These calculated values have been blurred a little, so none is exact

| compound | symmetry | system | functional | remark | result |
|---|---|---|---|---|---|
| Y2O3 | Ia-3 | Ga migration by the interstitial mechanism, bixbyite, charge +3 | approximate HSE06 | - | barrier to long-range migration in three dimensions 1.05 eV |
| garnet YAG | - | silver hopping between interstitial positions, q=+1 | approximate r²SCAN | - | barrier to long-range migration in three dimensions 1.19 eV |
| monoclinic ZrO2 | P21/c | Cl on O's site next to Mg on Zr's site | approximate HSE06 | - | E_b (Cl_O^{0} + Mg_Zr^{2-} → (Cl_O-Mg_Zr)^{2-}, energy cost of separating the pair) 1.3 eV |
| baddeleyite-type hafnium oxide | - | lanthanum-lutetium pair (La_Hf–Lu_Hf) | approximate HSE06 | the host may rearrange around La_Hf–Lu_Hf(0) | E_b (neutral defects, energy cost of separating the pair) 1.43 eV |
| alpha-gallium nitride | - | vacancy-vacancy pair (V_Ga–V_N) | approximate HSE06 | - | (0/1−) charge transition level above the VBM 1.62 eV |
| 2H-aluminum nitride | - | oxygen-titanium pair (O_N–Ti_Al) | approximate HSE06 | - | (1+/0) charge transition level below the CBM 1.84 eV |
| 4H-silicon carbide | - | magnesium-oxygen pair (Mg_Si–O_C) | approximate HSE06 | at or just beyond a band edge in HSE06 | (2+/1+) charge transition level above the VBM -0.34 eV |
| 2H-MoS2 | P63/mmc | Mo vacancy | approximate HSE06 | - | (1−/2−) charge transition level below the CBM 0.85 eV |
| diamond cubic Si | Fd-3m | Pt on Si's site next to Se on Si's site | approximate HSE06 | - | E_b (Pt_Si^{1-} + Se_Si^{1+} → (Pt_Si-Se_Si)^{0}, energy cost of separating the pair) 1.45 eV |
| monoclinic gallium oxide | - | titanium-vacancy pair (Ti_Ga–V_Ga) | approximate HSE06 | - | (0/2−) charge transition level above the VBM 1.99 eV |
| alpha-quartz silica | P3221, #154 | boron-boron pair (B_Si–B_Si) | approximate HSE06 | - | E_b (B_Si^{1-} + B_Si^{0} → (B_Si-B_Si)^{1-}, energy cost of separating the pair) 0.66 eV |
| tetragonal HfSiO4 (hafnium silicate) | I41/amd, #141 | vacancy-hydrogen pair (V_Hf–H_i) | approximate HSE06 | the host may rearrange around v_Hf–H_i(+2); the host may rearrange around v_Hf(+2) | E_b (p-type limit, E_F = E_v, energy cost of separating the pair) 0.89 eV |